Surrogate-model predictions

cubic LaTe(100) on a hexagonal TaSi2(10-10) substrate by surrogate r²SCAN+rVV10 => separation work 1.82 J/m^2
cubic LaCd(111) on a trigonal PtSe2(0001) substrate by surrogate r²SCAN+rVV10 => separation work 2.34 J/m^2
monoclinic TiS3(10-1) on a tetragonal HgI2(001) substrate by surrogate r²SCAN+rVV10 => separation work 0.23 J/m^2
trigonal MgO2H2(0001) on a M'-GdTaO4(001) substrate by surrogate r²SCAN+rVV10 => separation work 0.61 J/m^2
cubic BeS(111)A on a rhombohedral TlErS2(0001) substrate by surrogate r²SCAN+rVV10 => separation work 0.26 J/m^2
bcc V(100) on a cubic CoGa(111) substrate by surrogate r²SCAN+rVV10 => separation work 5.05 J/m^2
cubic AgCl(100) on a kesterite Cu2ZnSnS4(100) substrate by surrogate r²SCAN+rVV10 => separation work 0.66 J/m^2
I4/m Ti5Te4(110) on Pm-3m Ni3Si(100) by surrogate r²SCAN+rVV10 => separation work 2.51 J/m^2
tetragonal NiF2(100) on a layered antiperovskite Na4OI2(001) substrate by surrogate r²SCAN+rVV10 => separation work 0.48 J/m^2
orthorhombic Cu3Ge(001) on a 4H-CdBr2(0001) [4H polytype] substrate by surrogate r²SCAN+rVV10 (remark: this method failed a lab check: work of separation) => separation work 0.29 J/m^2
Pbcn W2C(010) on I-42d AgInS2(101) by surrogate r²SCAN+rVV10 (remark: this method failed a lab check: work of separation) => separation work 2.6 J/m^2
cubic Mo3Ga(100) on a tetragonal Zr9S2(001) substrate by surrogate r²SCAN+rVV10 => separation work 4.55 J/m^2
Be(0001)/LiTaO3(11−20) (lithium niobate type) interface by surrogate r²SCAN+rVV10 (remark: this method failed a lab check: a work of adhesion's change between two substrates) => ideal work of separation (W_sep) 1.28 J/m^2
γ′-Cu3Al(021) on a tetragonal Ga2Te5(101) substrate by surrogate r²SCAN+rVV10 (remark: this method failed a lab check: work of separation) => separation work 1.11 J/m^2
P4/mmm NbIr(110) on F-43m BeTe(110) by surrogate r²SCAN+rVV10 (remark: this method failed a lab check: work of separation) => separation work 1.97 J/m^2
F-43m InAs(111)A on R-3m Bi2Te2S(0001) by surrogate r²SCAN+rVV10 => separation work 0.35 J/m^2
Bi(0001)/YTaO4(−111) (M′-fergusonite type) interface by surrogate r²SCAN+rVV10 (remark: this method failed a lab check: a work of adhesion's change between two substrates) => ideal work of separation (W_sep) 0.33 J/m^2
cubic MgPd(110) on a half-Heusler HoNiSb(110) substrate by surrogate r²SCAN+rVV10 (remark: this method failed a lab check: work of separation) => separation work 2.21 J/m^2
tetragonal LaOF(101) on an orthorhombic SrSi6N8(010) substrate by surrogate r²SCAN+rVV10 => separation work 1.86 J/m^2
tetragonal PdHg(110) on a tetragonal CoSn2(101) substrate by surrogate r²SCAN+rVV10 => separation work 1.79 J/m^2
C2/c Cu6Sn5(001) on Pm-3m YAg(100) by surrogate r²SCAN+rVV10 => separation work 2.85 J/m^2
Heusler Co2MnGe(100) on a cubic CdSe(100) substrate by surrogate r²SCAN+rVV10 (remark: this method failed a lab check: work of separation) => separation work 2.06 J/m^2
monoclinic TaON(100) on a rhombohedral Ga2O3(01-12) substrate by surrogate r²SCAN+rVV10 => separation work 2.97 J/m^2
C49 ZrSi2(001) on a hexagonal Sm(0001) substrate by surrogate r²SCAN+rVV10 => separation work 2.77 J/m^2